Estimates for ideal, clean interfaces

estimated r2SCAN+rVV10 gives the Mn₂Au(001)/LaSeF(101̄0) interface (remark: this method failed a lab check: work of separation) a W_sep of 0.71 J/m2.
estimated r2SCAN+rVV10 gives the Ce(001)–litharge-type PbO(001) interface (remark: this method failed a lab check: a work of adhesion's change between two substrates) a W_sep of 0.69 J/m2.
estimated r2SCAN+rVV10 gives the Na(110)–rock salt-type NaF(110) interface (remark: this method failed a lab check: a work of adhesion's change between two substrates) a W_sep of 0.42 J/m2.
estimated r2SCAN+rVV10 gives the NiSi(011)/Ca₂SiO₄(100) interface (remark: this method failed a lab check: work of separation) a W_sep of 1.44 J/m2.
estimated r2SCAN+rVV10 predicts that R-3m Bi(01-15) on P63/mmc SrAgP(0001) (remark: this method failed a lab check: work of separation) has a W_sep of 1.14 J/m2.
estimated r2SCAN+rVV10 predicts that Fm-3m Yb(111) on P63/mcm Zr5Al3C(10-10) has a W_sep of 2.11 J/m2.
estimated r2SCAN+rVV10 predicts that the Ta₃Al₂C(110)/NiS(112̄0) interface has a W_sep of 3.69 J/m2.
estimated r2SCAN+rVV10 predicts that the Zn(0001)/K₂SO₄(100) interface (remark: this method failed a lab check: work of separation) has a W_sep of 0.26 J/m2.